Estimates, from a fitted model

Columns: ML-estimated bulk modulus [GPa]; ML-estimated Debye temperature θ_D [K]; ML-estimated Youngs modulus [gigapascals]
GdLaO3: 135 384 165
Ni3O: 184 385 173
Be(IO3)2: 24.6 260 46.0
Gd2Hf0.3Zr1.7O7: 163 497 220
Eu2MnP2: 51 263 83
Lu4.97Tm0.03Si3: 84 293 146
CeCu2As2: 82 261 101
Ca3O7Sn2: 147 526 187
Gd0.9Y0.1: 37.5 178 55
BrCl2MgRb: 24.9 220 32.3
FeI0.82Cl0.18: 22.4 149 28.5
Sb0.95Ge0.05Co: 136 355 187
Ni5Zr2: 165 367 178
tetragonal CuSi1.9In0.1 (P43212): 103 454 141
Fe2.92Co0.08N1.1: 165 423 189
Cs6NiTe4: 14.0 106 16.6
Ti3Si0.57Ge0.43C2: 172 737 320
Lu2Si (R-3m): 77 261 120
As4Fe4LaRb: 61 276 92
Li2Ga2O5: 98 516 130
F2: 4.01 157 8.9
HTe: 10.8 146 16.9
Zn0.78Hg0.22O: 124 306 86
CuEuGe3: 71 279 94
Br2MgO6: 21.3 279 42.2
BMo3: 298 547 394
NdCuS3: 77 301 83
Fe0.15Ni0.85: 185 454 220
IrNdO3: 195 365 181
CaF7KMg2: 69 489 94
As2OS3: 13.8 203 25.3
Ba6C2O16Ru4Zn: 96 318 97